# Neural-network predictions for materials that may not exist (not calculations)

At the ML-DFT-r2SCAN level, TcReW2 (Fm-3m, no. 225) shows a shear elastic modulus of 138 GPa. At the ML model of the study of adsorption in HSE06 (starting from r²SCAN's structures) level, the (102) facet of WBa2NaO4N (P4mm, no. 99) shows a ΔE_ads(OH) at the HSE06 level of 0.24 eV. At the ML-HSE06, on the structure from r²SCAN level, TiGe2NbO6 (P1, no. 1) shows an electronic dielectric constant of 4.85. At the ML-DFT-HSE06 level, Rb2Sr3B4O10 (P-1) shows a predicted VBM–CBM gap of 5.66 eV. At the ML-HSE06 + SOC level, Hg0.375Cd0.625S/In0.75Al0.25As0.8125P0.1875 on a (110) GaAs substrate (remark: this method failed a lab check) shows a valence band step from In0.75Al0.25As0.8125P0.1875 to Hg0.375Cd0.625S of -0.97 eV. According to ML-DFT-r2SCAN, RuTh2La3Br3 (P-3m1, no. 164) has a formation energy per atom of -1.15 eV atom⁻¹. According to ML-DFT-r2SCAN, FeCu on a-ZrO2 (remark: a learned potential made the glass) has a work of separation W_sep without relaxation of 1.35 J/m². According to ML-DFT-r2SCAN, the (221) facet of Pd3Ti (Pm-3m, no. 221) has a work function φ of 4.49 eV. At the ML-r²SCAN+rVV10 level, a neutral oxygen vacancy defect in barium monoxide (P4/nmm, no. 129) (O-rich limit) shows a ΔEf of 5.91 eV. According to ML-r²SCAN+rVV10 with HSE06 band edges, rosiaite-type PbSb2O6(10-12) grown on rock-salt MgO(100) has a valence band step from MgO to PbSb2O6 of 0.36 eV. According to ML-DFT-r2SCAN, the (001) surface of La6Fe2Cu (Immm) has a surface energy σ of 0.75 J/m². At the ML-r²SCAN+U level, CoBa3Sb2S9 (P-3m1, no. 164) (remark: without LO-TO splitting) shows a highest-frequency Γ mode without LO–TO splitting of 349 cm-1.